Neural-network predictions for known or invented materials:

Q: What does an ML model of the study of a defect (r2SCAN, against HSE06's band edges) give for a vacant magnesium site in MgGeP2 (I-42d) (remark: further charges may be stable)?
A: The mid-gap defect formation energy in the most favourable chemical-potential limit is 2.2 eV.

Task: estimate the ML-r2SCAN+rVV10 with HSE06 band edges result for fluorine substituting for sulfur in HgCd2SeS2 (Cmc21) (in the growth regime where the defect forms most readily) (remark: further charges may be stable).
Answer: midgap formation energy 0.6 eV

Task: estimate the ML-r2SCAN with HSE06 band edges result for chromium substituting for manganese in Ca2MnZr3O9 (P-3) (in the growth regime where the defect forms most readily) (remark: further charges may be stable).
Answer: midgap formation energy 0.3 eV

Task: estimate the ML model of the study of a defect (r2SCAN+rVV10, against HSE06's band edges, with one trapped carrier's self-interaction removed) result for chlorine substituting for sulfur in BeZnPbS3 (Cmc21) (remark: further charges may be stable).
Answer: mid-gap defect formation energy in the most favourable chemical-potential limit 0.4 eV

Q: What does ML-r2SCAN with HSE06 band edges give for K on Ba's site in BaCu2Se2 (Pnma) (in the growth that favours it most) (remark: further charges may be stable)?
A: The midgap formation energy is -0.6 eV.

Q: What does ML-r2SCAN with HSE06 band edges give for a vacant indium site in BiInO3 (R3c) (in the growth regime where the defect forms most readily) (remark: further charges may be stable)?
A: The midgap formation energy is 0.9 eV.

Q: What does ML-r2SCAN with HSE06 band edges give for rhodium substituting for potassium in K3Sb2AsF18 (R-3m) (in the growth regime where the defect forms most readily) (remark: further charges may be stable)?
A: The midgap formation energy is 1.9 eV.

Task: estimate the ML-r2SCAN+rVV10 with HSE06 band edges result for ytterbium substituting for scandium in La2Sc2S3N2 (C2/c) (in the growth regime where the defect forms most readily) (remark: further charges may be stable).
Answer: midgap formation energy 0.3 eV

Task: estimate the ML-r2SCAN with HSE06 band edges result for carbon substituting for sulfur in ZnS (P3m1) (in the growth regime where the defect forms most readily) (remark: further charges may be stable).
Answer: midgap formation energy 3.7 eV

Q: What does ML-r2SCAN with HSE06 band edges give for zinc in an interstitial position in ScAl3C3 (P63/mmc) (in the growth regime where the defect forms most readily) (remark: further charges may be stable)?
A: The midgap formation energy is 2.9 eV.

Task: estimate the ML-r2SCAN with HSE06 band edges result for Tb on Nd's site in Na5Nd4Si4O16F (I-4) (in the growth that favours it most) (remark: further charges may be stable).
Answer: midgap formation energy 0.0 eV

Q: What does ML-r2SCAN with HSE06 band edges give for interstitial H in Y2ZrO5 (Pnma) (in the growth that favours it most) (remark: further charges may be stable)?
A: The midgap formation energy is 0.9 eV.